formula  symmetry  case  method  remark  result
Pu2ScNa3S6 (20-1)  C2/m, monoclinic  -  ML-r2SCAN  -  ionisation energy 3.39 eV
CdSrFr4Po4  I222, orthorhombic  -  ML-r2SCAN+rVV10  -  formation enthalpy -1.08 eV/atom
BiTlKF6  P31c, trigonal  V(F)  ML-DD-RSH-CAM  further charges may be stable  ε(+/0) − Ev 4.11 eV
MnGeZrO6  P21/c  -  ML-r2SCAN+U+rVV10  -  predicted band gap 2.00 eV
ZnCu6Ti  Pmm2, orthorhombic  -  ML-r2SCAN  -  shear modulus 53 GPa
Ag0.5K0.5NbO3/LaIn0.5Al0.5O3 interface on LaAl0.75Lu0.25O3(001)  -  -  an ML model of a dielectric-dependent hybrid + spin-orbit coupling  this method failed a lab check  conduction band lineup (LaAl0.5In0.5O3 measured from K0.5Ag0.5NbO3) 3.27 eV
NCrPt4Ga2  P4/mmm  -  ML-r2SCAN  -  predicted band gap 0.00 eV
Zn impurity in Al at T = 600 K  -  -  ML-r2SCAN  -  grain boundary segregation free energy -0.16 eV